# Learned estimates of DFT results (not first-principles results)

W2Ga12ScSr (P4/mmm) was studied in ML-r2SCAN meta-GGA, where its resistivity–mean free path product along the best axis equals 17.0 ×10⁻¹⁶ Ω m².

Ba5Pt2Zn5 (C2/m) was studied in ML-r2SCAN meta-GGA, where its resistivity–mean free path product along the best axis equals 21.8 ×10⁻¹⁶ Ω m².

Al4Au3CuSr2 (P-4m2) was studied in ML-r2SCAN meta-GGA, where its resistivity–mean free path product along the best axis equals 11.0 ×10⁻¹⁶ Ω m².

In2CuSr4 (R-3m) was studied in ML-r2SCAN meta-GGA, where its resistivity–mean free path product along the best axis equals 29.5 ×10⁻¹⁶ Ω m².

Ni2CuSc3Zr2Hf (P2/m) was studied in ML-r2SCAN meta-GGA, where its resistivity–mean free path product along the best axis equals 15.7 ×10⁻¹⁶ Ω m².

Ca3Sn4Ga4 (Pnma) was studied in ML-r2SCAN meta-GGA, where its resistivity–mean free path product along the best axis equals 29.8 ×10⁻¹⁶ Ω m².

SrIr4In8 (I4/mmm) was studied in ML-r2SCAN meta-GGA, where its resistivity–mean free path product along the best axis equals 14.5 ×10⁻¹⁶ Ω m².

FeHfGe4Te4Se4 (P-31m) was studied in ML-r2SCAN+rVV10, where its resistivity–mean free path product along the best axis equals 53.1 ×10⁻¹⁶ Ω m².

Sn2Pd2Y (I4/mmm) was studied in ML-r2SCAN meta-GGA, where its resistivity–mean free path product along the best axis equals 9.9 ×10⁻¹⁶ Ω m².

Within ML-r2SCAN meta-GGA, Ir4Ag3CuSr2 (P-4m2) is found to have a resistivity–mean free path product along the best axis of 14.0 ×10⁻¹⁶ Ω m².

Within ML-r2SCAN meta-GGA, Y5Mn5Fe2P10Pd3 (I-4m2) is found to have a resistivity–mean free path product along the best axis of 35.5 ×10⁻¹⁶ Ω m².

Within ML-r2SCAN meta-GGA, Ga2AuScSr (Imm2) is found to have a resistivity–mean free path product along the best axis of 14.4 ×10⁻¹⁶ Ω m².

HgAgInSc2Nd (Amm2) was studied in ML-r2SCAN meta-GGA, where its resistivity–mean free path product along the best axis equals 19.5 ×10⁻¹⁶ Ω m².

CrNiTe3 (R-3) was studied in ML-r2SCAN meta-GGA, where its resistivity–mean free path product along the best axis equals 29.2 ×10⁻¹⁶ Ω m².

Within ML-r2SCAN meta-GGA, Y2AlGe14Pt35 (P21) is found to have a resistivity–mean free path product along the best axis of 28.1 ×10⁻¹⁶ Ω m².

Within ML-r2SCAN meta-GGA, CaNiSi4 (Cmcm) is found to have a resistivity–mean free path product along the best axis of 12.2 ×10⁻¹⁶ Ω m².

Sr2PdGe3 (P-42m) was studied in ML-r2SCAN meta-GGA, where its resistivity–mean free path product along the best axis equals 21.2 ×10⁻¹⁶ Ω m².

Within ML-r2SCAN meta-GGA, IrLaY2 (Pca21) is found to have a resistivity–mean free path product along the best axis of 28.2 ×10⁻¹⁶ Ω m².

Within ML-r2SCAN meta-GGA, La5In2Pt15Rh2 (I4/mmm) is found to have a resistivity–mean free path product along the best axis of 19.4 ×10⁻¹⁶ Ω m².

Within ML-r2SCAN meta-GGA, In3ZrMg2 (P4/mmm) is found to have a resistivity–mean free path product along the best axis of 14.5 ×10⁻¹⁶ Ω m².

Au4Sc2SiAs3 (P-4m2) was studied in ML-r2SCAN meta-GGA, where its resistivity–mean free path product along the best axis equals 21.3 ×10⁻¹⁶ Ω m².

La6RhN4 (Cmcm) was studied in ML-r2SCAN meta-GGA, where its resistivity–mean free path product along the best axis equals 20.5 ×10⁻¹⁶ Ω m².

Ga3RhSr2 (Fmmm) was studied in ML-r2SCAN meta-GGA, where its resistivity–mean free path product along the best axis equals 13.7 ×10⁻¹⁶ Ω m².

Co2ScCAs (I4) was studied in ML-r2SCAN meta-GGA, where its resistivity–mean free path product along the best axis equals 14.9 ×10⁻¹⁶ Ω m².